ML-HSE06 + SOC gives the interface of GaAs with Al₀.₅₆₂₅Ga₀.₄₃₇₅As₀.₇₅P₀.₂₅, coherently strained to (001)-oriented GaP₀.₈₁₂₅Sb₀.₁₈₇₅ (remark: this method failed a lab check) a conduction band offset (Al₀.₅₆₂₅Ga₀.₄₃₇₅As₀.₇₅P₀.₂₅ relative to GaAs) of 0.03 eV.
ML-r2SCAN+rVV10 predicts that a TiAlN₂(001) [rock salt (100)]/MoP(101̄0) stack (remark: this method failed a lab check) has a work of separation of 2.70 J/m^2.
ML-r2SCAN+rVV10 predicts that a Sc₂O₃(100)/PaN(100) stack (remark: this method failed a lab check) has a work of separation of 1.86 J/m^2.
ML-DFT (r2SCAN) predicts that Y₂GeSi (P2₁/m, No. 11) has a shear modulus μ of 66 GPa.
ML-r2SCAN+rVV10 gives a Co₂FeAl(110)/MgI₂(0001) stack (remark: this method failed a lab check) a work of separation of 0.32 J/m^2.
ML-DFT (r2SCAN) predicts that Ca₃Ir₂Ta₃ (Pnma, No. 62) has a Drude plasma energy ħΩ_p of 2.29 eV.
ML-r2SCAN with HSE06 band edges predicts that interstitial H in BaWO4 (P21/c) (in the growth that favours it most) (remark: further charges may be stable) has a formation energy ΔEf with the Fermi level at the center of the bandgap of 0.17 eV.
ML-r2SCAN with HSE06 band edges gives the V₅Si₃–ZnO(0001̄) interface (remark: this method failed a lab check) a ΦBn of 0.04 eV.
ML-RPBE predicts that NaCuN (001) (P4/nmm, No. 129) has an adsorption energy of atomic oxygen at the GGA-RPBE level of 1.14 eV.
ML-DFT (r2SCAN) gives the Rh_W–W_Rh double antisite in WRh₄ (I4/m, No. 87) (charge: 0) a formation energy of a close antisite pair of 0.92 eV.
ML-r2SCAN+rVV10 predicts that amorphous La56Cr29Te15 oxide (remark: a learned potential made the glass) has a Young's modulus of elasticity of 63 GPa.
ML-DFT (r2SCAN) predicts that RbSc12Mo2O8 (P4/mmm) has a shear modulus μ of 50 GPa.
ML-DFT (r2SCAN) predicts that Sc₁₀Nb₃GaSn₄ (Cmce, No. 64) has a Drude plasma energy ħΩ_p of 1.61 eV.
ML-hybrid DFT (HSE06) gives Na2Zn2O3 (P41212) an estimated electronic band gap of 2.89 eV.
ML-r2SCAN+rVV10 gives a-Zr₀.₃₈Hf₀.₂₈Al₀.₁₉Si₀.₁₅O₁.₉₀₅ (remark: a learned potential made the glass) a formation energy per atom (E_form) of -3.49 eV/atom.
ML-r2SCAN+rVV10 predicts that a-La₀.₄₄Hf₀.₄₂P₀.₁₄O₁.₈₅ (remark: a learned potential made the glass) has a formation energy per atom (E_form) of -3.62 eV/atom.
ML-DFT (r2SCAN) predicts that MgZr(BO₃)₂ (R3̄, No. 148) (temperature: 300 K) has a lattice thermal conductivity κl in the absence of isotopic disorder of 9.6 W/m·K.
ML-r2SCAN+rVV10 predicts that K₂SiH₆ (P1, No. 1) (remark: without LO-TO splitting) has a highest-frequency Γ mode without LO–TO splitting of 1960 cm^-1.
ML-DFT (r2SCAN) gives the Zr_La–La_Zr double antisite in ZrLa₅N₅ (C2/m, No. 12) (charge: 0) a formation energy of a close antisite pair of 0.51 eV.
ML-r2SCAN+rVV10 predicts that a-Sn₀.₃₈Al₀.₃₈Hf₀.₂₄O₁.₈₁ (remark: a learned potential made the glass) has a density (d) of 6.34 g/cc.
ML-DFT (r2SCAN) gives NaLi₆BiO₆ (R3̄m, No. 166) (temperature: 300 K) a lattice thermal conductivity κl in the absence of isotopic disorder of 7.7 W/m·K.
ML-DFT (r2SCAN) predicts that the (100) surface of Sr15ClSn8S32 (Pm) has a surface energy σ of 0.47 J/m^2.
an ML model of a learned potential gives amorphous Si53Sr47 oxynitride with 28% N a mass per unit volume of 3.65 g/cc.
ML-DFT (r2SCAN) gives a dilute Th solute in Pd (Fm-3m) a dissolution energy from the elemental solute of -3.58 eV.
ML-r2SCAN+rVV10 with HSE06 band edges predicts that monolayer WSSe (Se side down) on Td-WTe2 (remark: this method failed a lab check) has a ΦBn of 1.26 eV.
ML-hybrid DFT (HSE06) predicts that O on P's site in In4AsP3 (Amm2) (remark: further charges may be stable) has an acceptor level (−1/0) above Ev of 1.13 eV.
an ML model of a learned potential gives amorphous S88Y8Al4 oxynitride with 29% N a mass per unit volume of 3.24 g/cc.
ML-hybrid DFT (HSE06) gives Ni₃O₄ (Cmmm, No. 65) an estimated electronic band gap of 2.17 eV.
ML-DFT (r2SCAN) predicts that Ca3Mg2In (Pmma) has an intrinsic resistivity at 300 K of 26.2 μΩ·cm.
an ML model of a learned potential gives a-Si₀.₇₃La₀.₀₉Ti₀.₀₉Mg₀.₀₉O₁.₈₆₅ a mass per unit volume of 2.69 g/cc.
ML-DFT (r2SCAN) gives Gd₃Er₂Ge₈Pd₄ (Cmcm, No. 63) an intrinsic resistivity at 300 K of 59 μΩ·cm.
ML-DFT (r2SCAN) predicts that Te2H24C15N2O6 (Cmc21) (at 300 K) has a lattice thermal conductivity κl in the absence of isotopic disorder of 1.14 W/m·K.